{"compound": "glassy Ni₀.₈₄B₀.₁₆", "method": "ML-r²SCAN", "remark": "a learned potential made the glass", "formation energy [eV/atom]": 0.00}
{"compound": "GaN covered by amorphous Sc₂Sr₂O₅", "method": "ML-r2SCAN with hybrid band edges", "remark": "a learned potential made the glass; this method failed a lab check", "electron barrier [eV]": 1.65}
{"compound": "junction between Zn₀.₉₃₇₅Cd₀.₀₆₂₅O and In₀.₃₇₅Al₀.₁₈₇₅Ga₀.₄₃₇₅N, coherently strained to (0001)-oriented In₀.₀₆₂₅Al₀.₉₃₇₅N", "method": "ML-HSE06 + SOC", "remark": "this method failed a lab check", "hole barrier from the first layer into the second [eV]": -0.11}
{"compound": "amorphous Ag68Si32 oxide", "method": "ML-r2SCAN+rVV10", "remark": "a learned potential made the glass", "formation energy [eV/atom]": -1.61}
{"compound": "NASICON-type AgHf₂(PO₄)₃", "method": "ML-r²SCAN", "mean electron effective mass [electron masses]": 0.66}
{"compound": "tetragonal Ag₂Sn₂Ge₃As₆", "space_group": "I4̄2m", "method": "ML-r²SCAN", "predicted band gap [eV]": 0.00}
{"compound": "Ca12Hf6V2ReTe8O16", "space_group": "P-1", "method": "ML-r2SCAN+U", "shear modulus [GPa]": 48.7}
{"compound": "film of Si₃Ge(112) (P4̄m2) [diamond structure (110)] on MoSe₂(0001) (P6₃/mmc)", "method": "ML-r2SCAN+rVV10", "remark": "this method failed a lab check", "work of separation [J/m²]": 0.35}
{"compound": "La3MnGaS7", "space_group": "P63", "system": "(11-20) surface, from the bulk band edges", "method": "ML-HSE06", "ionization potential [eV]": 4.44}
{"compound": "Fm-3m SrCl2(110) on Pnma HfSi(210)", "method": "ML-r2SCAN+rVV10", "remark": "this method failed a lab check", "work of separation [J/m²]": 0.62}
{"compound": "ZnScInS3", "space_group": "Cmcm", "system": "(010) surface", "method": "ML-r²SCAN", "surface energy [J/m²]": 0.14}
{"compound": "tetragonal Ru₂NSn(1 1 2)", "space_group": "I4/mmm", "method": "ML-r²SCAN", "work function [eV]": 4.63}
{"compound": "orthorhombic Ti₄Ir₃Pd", "space_group": "Pmma", "method": "ML-HSE06", "predicted band gap [eV]": 0.00}
{"compound": "a-Si-In-Ca-O (cation ratio Si:In:Ca = 70:16:14)", "method": "ML-r²SCAN", "remark": "a learned potential made the glass", "static dielectric constant": 6.57}
{"compound": "amorphous B71N24C5 at 3.114 g/cm³", "method": "ML-r²SCAN", "remark": "a learned potential made the glass", "static dielectric constant": 13.2}
{"compound": "junction between Zn₀.₆₂₅Cd₀.₃₇₅S₀.₅Se₀.₅ and Ga₀.₂₅Al₀.₇₅As, coherently strained to (001)-oriented GaAs", "method": "ML-HSE06 + SOC", "remark": "this method failed a lab check", "electron barrier from the first layer into the second [eV]": 0.58}